Calculated results with some random noise added

## HfO2 (Pca21), interstitial H next to interstitial H
approximate HSE results
pairing energy (Hᵢ⁻¹ + Hᵢ⁺¹ ⇌ (Hᵢ–Hᵢ)⁰, isolated defects minus complex): 0.1 eV

## α-quartz silica (P3₂21), carbon incorporated on the oxygen sublattice complexed with copper in an interstitial position (C_O–Cuᵢ)
approximate HSE results
(+2/+1) thermodynamic transition level above the valence band edge: 0.72 eV